Estimated by a model fitted to DFT

{"formula": "3C-SiC", "case": "defect pair of substitutional As on the C site and substitutional Cl on the C site", "xc": "ML-estimated HSE", "remark": "shallow levels aren't counted", "(3+/4+) transition level above the valence band [eV]": 0.92}
{"formula": "HfO2", "sg": "Pca21", "case": "defect pair of a H interstitial and a Mn interstitial", "xc": "surrogate HSE", "association energy (positive if bound) for H(i)^{1+} + Mn(i)^{3+} → (H(i)–Mn(i))^{4+} [eV]": -0.32}
{"formula": "wurtzite GaN", "sg": "P63mc", "case": "Br on N's site next to Hf on Ga's site", "xc": "ML-HSE", "association energy (positive if bound) for Br(N)^{2+} + Hf(Ga)^{1+} → (Br(N)–Hf(Ga))^{3+} [eV]": -1.09}
{"formula": "wurtzite ZnO", "sg": "P63mc", "case": "Ag on Zn's site next to a vacancy of Zn", "xc": "estimated HSE", "association energy (positive if bound) for neutral pair from neutral constituents [eV]": 0.8}
{"formula": "Si", "case": "defect pair of substitutional Te and a K interstitial", "xc": "ML-HSE", "association energy (positive if bound) for Fermi level at the valence band maximum [eV]": -0.7}
{"formula": "CdTe", "case": "defect pair of substitutional P on the Te site and substitutional W on the Cd site", "xc": "estimated HSE", "association energy (positive if bound) for P(Te)^{1-} + W(Cd)^{1+} → (P(Te)–W(Cd))^{0} [eV]": 0.56}
{"formula": "theta-Al2O3", "sg": "C2/m", "case": "defect pair of substitutional Mg on the Al site and a Ni interstitial", "xc": "ML-HSE", "association energy (positive if bound) for Mg(Al)^{1-} + Ni(i)^{0} → (Mg(Al)–Ni(i))^{1-} [eV]": 0.33}
{"formula": "zinc-blende AlAs", "sg": "F-43m", "case": "Cl on As's site next to Zn on Al's site", "xc": "ML-HSE", "association energy (positive if bound) for Fermi level in the middle of the gap [eV]": 1.19}